# Surrogate-model predictions for materials that may not exist (not simulated directly)

When trigonal La4Se3SCl4 (P3m1) is calculated with ML-r2SCAN meta-GGA, the effective mass of electrons is 1.7 mₑ.
We ran ML-r2SCAN meta-GGA on MgLa2S4 (Fd-3m) and found that its effective mass of electrons is 0.5 mₑ.
We ran ML-r2SCAN+rVV10 on monoclinic LiUBr2Cl4 (C2) and found that its effective mass of electrons is 15 mₑ.
We ran ML-r2SCAN meta-GGA on NaIn2F7 (Cmmm) and found that its effective mass of electrons is 0.5 mₑ.
When C6H16N2O7P2Cu (P-1) is calculated with ML-r2SCAN+rVV10, the effective mass of electrons is 30 mₑ.
When monoclinic NaScNiWO6 (P2_1) is calculated with ML-r2SCAN+U, the effective mass of electrons is 8 mₑ.
We ran ML-r2SCAN meta-GGA on cubic InSBr (F-43m) and found that its effective mass of electrons is 0.26 mₑ.
When MnSnO4 (P1) is calculated with ML-r2SCAN+U, the effective mass of electrons is 1.4 mₑ.